These calculated values have been blurred a little, so none is exact

approximate HSE06 run on HfO2 (space group Pca21), oxygen vacancy beside strontium in place of one hafnium atom finished: E(0/-1) − E_VBM = 4.44 eV